| Compound | Space group | Case | Method | Remark | Result |
|---|---|---|---|---|---|
| orthorhombic Ga$_6$O$_{11}$Sr$_2$ | Pnnm, #58 | sodium at an interstitial site (Na$_{i}$) | an ML model of the study of a defect (r2SCAN, against HSE06's band edges) | further charges may be stable | ΔH$_f$ of the defect at E$_F$ = E$_{VBM}$ + E$_g$/2 in its most favorable growth limit -0.06 eV |
| orthorhombic Ag$_3$PSe$_4$ | Pmn2$_1$, #31 | bromine atom occupying a selenium lattice site (Br$_{Se}$), under the most favorable growth conditions for the defect | ML-r2SCAN with HSE06 band edges | further charges may be stable | ΔH$_f$ (E$_F$ = E$_{VBM}$ + E$_g$/2) 1.21 eV |
| tetragonal As$_4$BeCdSn$_2$ | I$\bar{4}$, #82 | selenium atom occupying an arsenic lattice site (Se$_{As}$), under the most favorable growth conditions for the defect | ML-r2SCAN+rVV10 with HSE06 band edges | further charges may be stable | ΔH$_f$ (E$_F$ = E$_{VBM}$ + E$_g$/2) 0.97 eV |
| tetragonal Ca$_{12}$In$_{14}$O$_{33}$ | I$\bar{4}$, #82 | aluminum at an interstitial site (Al$_{i}$) | an ML model of the study of a defect (r2SCAN, against HSE06's band edges, with one trapped carrier's self-interaction removed) | further charges may be stable | ΔH$_f$ of the defect at E$_F$ = E$_{VBM}$ + E$_g$/2 in its most favorable growth limit -0.21 eV |